A fitted model's guesses for known or invented materials (not first-principles results).

crystal; symmetry; method; remark; result
triclinic La2SSe5TeZr2; P-1; ML-r²SCAN; without LO-TO splitting; highest zone-center phonon frequency 293 cm⁻¹
cubic CaCd3S4; P-43m; ML-r2SCAN+rVV10; -; mean electron effective mass 0.238 electron masses
GaAsP (6.25% P)/SiGe (50% Ge) heterostructure (substrate: GaAs(001)); -; ML-HSE06+SOC; this method failed a lab check; electron barrier from the first layer into the second -0.24 eV
triclinic C22H28Cl2N4O2PtAs2; P-1; ML-r2SCAN+rVV10; -; mean electron effective mass 6.6 electron masses